| crystal | symmetry | system | method | remark | result |
|---|---|---|---|---|---|
| W₃TiRb₂O₁₂(21-31) | R3m | - | ML-DFT (r2SCAN) | - | surface energy γ 0.77 J m-2 |
| Hf6SnBi3P8 | Cmm2 | - | ML-r2SCAN+rVV10 | - | G 49.1 GPa |
| Pa₂KP₃ | P-3m1 | - | ML-DFT (PBEsol) | - | bulk resistivity at room temperature 113 μΩ·cm |
| glassy 76TiO₂–24SiO₂ (mol%) | - | - | ML-DFT (r2SCAN) | a learned potential made the glass | static dielectric constant 18.3 |
| Mo₂TaBiO₁₀ | Amm2 | - | ML-DFT (r2SCAN) | - | ΔHf -2.17 eV atom⁻¹ |
| ordered Rb₀.₇₅Na₀.₂₅Ge | Cmcm | - | ML-hybrid DFT (HSE06) | - | estimated band gap 1.54 eV |
| LaRh₂ in contact with 4H-SiC(000-1) | - | - | ML-r2SCAN with HSE06 band edges | this method failed a lab check | n-SBH 1.27 eV |
| Be6Hg3Ge4Se15 | P-1 | - | ML-DFT (r2SCAN) | - | estimated band gap 1.45 eV |
| CoLaSb | Pnma | - | ML-DFT (r2SCAN) | - | ΔHf -0.70 eV atom⁻¹ |
| Zn(0001)/single-layer MoSi₂N₄ junction | - | - | ML-r2SCAN+rVV10 | - | unrelaxed interfacial cleavage energy 0.37 J m-2 |
| InFr₅Br₆ | C2/m | - | ML-r2SCAN+rVV10 | - | effective mass of a hole (m*h) 8.3 mₑ |
| K2NiF4 | I4/mmm | at 300 K | ML-r2SCAN+U | - | lattice contribution to thermal conductivity in the isotopically pure limit 3.08 W/(m K) |
| PdNi₇Sc₃O₁₃ | P-3m1 | oxygen monovacancy | ML-r2SCAN with HSE06 band edges | further charges may be stable | (0/+) donor level above the valence band 1.03 eV |
| GaP/CdS₀.₆₂₅Se₀.₃₇₅ interface (substrate: InP(001)) | - | - | ML-HSE06 with spin–orbit coupling | this method failed a lab check | valence band offset of GaP with respect to CdS₀.₆₂₅Se₀.₃₇₅ 0.92 eV |
| aurous bromide (AuBr) | I4₁/amd | bromine monovacancy | ML-hybrid DFT (HSE06) | further charges may be stable | (-/0) acceptor level above the valence band 0.96 eV |
| two-layer Ta₂Te₂O₇F₂ slab | - | - | ML-r2SCAN+rVV10 | this method failed a lab check | work of adhesion (Wad) 0.580 J m-2 |
| Y₂C in contact with InGaAs₂(110) | - | - | ML-DFT (r2SCAN) | - | interface energy per unit area -1.78 J m-2 |
| P42/mnm MgF2(110) on R-3m LaCuO2(01-12) | - | - | ML-r2SCAN+rVV10 | this method failed a lab check | ideal work of separation (W_sep) 0.84 J m-2 |
| GaSr(1 1 0) | Pm-3m | - | ML-r2SCAN+rVV10 | - | surface energy γ 0.69 J m-2 |
| MoBi₂V₄La₂O₁₉ | P-3 | - | ML-r2SCAN+rVV10 | - | G 30.7 GPa |
| copper (Cu) | - | zinc dissolved at low concentration | ML-DFT (r2SCAN) | - | enthalpy of dissolution of the solute from its elemental form -0.26 eV |
| SnCo₄Bi₃(11-20) | R-3m | - | ML-RPBE | - | RPBE Ead(CO) -1.63 eV |
| Cmcm BaPd(010) on F-43m GaN(100), fit 2 | - | - | ML-r2SCAN+rVV10 with HSE06 band edges | this method failed a lab check | n-SBH 1.22 eV |
| zirconium(IV) silicate (ZrSiO₄) | I4₁/amd | scandium substituting for zirconium | ML-hybrid DFT (HSE06) | further charges may be stable | (0/+) donor level above the valence band 0.12 eV |